Estimated by a model fitted to DFT

ML-HSE06 predicts that substitutional Cl on the C site adjacent to vanadium in an interstitial position in 4H-SiC has a binding energy (positive if they attract) (Cl_C(+1) + vanadium_i(0) → Cl_C–vanadium_i(+1)) of 1.62 eV.
ML-predicted HSE06 gives the Na_Si-Zr_Si associate in beta-Si3N4 a binding energy (positive if they attract) (Na_Si(-3) + Zr_Si(0) → Na_Si–Zr_Si(-3)) of 0.33 eV.
ML-estimated HSE06 gives the Be_Ga-Zr_Ga associate in GaN a binding energy (positive if they attract) (Fermi level at mid-gap) of 0.6 eV.
ML-estimated HSE06 predicts that the Cl_S-F_S associate in 2H-WS2 (P63/mmc, #194) has a binding energy (positive if they attract) (Fermi level at the valence band's top) of -0.18 eV.
surrogate HSE06 predicts that the Be_Si-C_Si associate in α-quartz SiO2 (P3221, #154) has a binding energy (positive if they attract) (Fermi level at the valence band's top) of 0.99 eV.
ML-HSE06 gives the N_Ge-Y_Ge associate in Ge a binding energy (positive if they attract) (N_Ge(+1) + Y_Ge(-1) → N_Ge–Y_Ge(0)) of 1.8 eV.
surrogate HSE06 gives the In_Ga-P_Ga associate in GaAs a binding energy (positive if they attract) (between neutral defects) of 0.15 eV.
surrogate HSE06 predicts that Cu on Ge's site next to Ga on Ge's site in rutile GeO2 (P42/mnm) has a binding energy (positive if they attract) (Cu_Ge(-2) + Ga_Ge(-1) → Cu_Ge–Ga_Ge(-3)) of -0.53 eV.
surrogate HSE06 gives the Fe_Al-Sc_Al associate in AlN a binding energy (positive if they attract) (Fe_Al(+1) + Sc_Al(0) → Fe_Al–Sc_Al(+1)) of 0.12 eV.
surrogate HSE06 gives the Be_Zr-Y_Zr associate in m-ZrO2 a binding energy (positive if they attract) (Be_Zr(+1) + Y_Zr(0) → Be_Zr–Y_Zr(+1)) of 1.4 eV.
surrogate HSE06 predicts that the La_Al-Nb_Al associate in α-Al2O3 has a binding energy (positive if they attract) (La_Al(0) + Nb_Al(-2) → La_Al–Nb_Al(-2)) of 0.73 eV.
ML-HSE06 predicts that the Si_Ga-Zr_Ga associate in CuAu-type InGaAs2 (atomically ordered alloy) has a binding energy (positive if they attract) (between neutral defects) of -0.25 eV.
surrogate HSE06 predicts that the As_Si-Cr_i associate in Si has a binding energy (positive if they attract) (Fermi level at the conduction band's bottom) of 0.16 eV.
estimated HSE06 gives the Mg_Hf-Cr_i associate in o-HfO2 (Pca21, #29) a binding energy (positive if they attract) (Mg_Hf(-2) + Cr_i(+2) → Mg_Hf–Cr_i(0)) of 1.6 eV.
ML-HSE06 gives the Mg_Hf-Zn_Hf associate in monoclinic HfZrO4 (Pc, #7) (atomically ordered alloy) a binding energy (positive if they attract) (Mg_Hf(-1) + Zn_Hf(-1) → Mg_Hf–Zn_Hf(-2)) of 0.94 eV.
ML-HSE06 gives substitutional Hf on the Y site adjacent to vanadium in an interstitial position in C-type Y2O3 a binding energy (positive if they attract) (Hf_Y(-1) + vanadium_i(-1) → Hf_Y–vanadium_i(-2)) of 0.58 eV.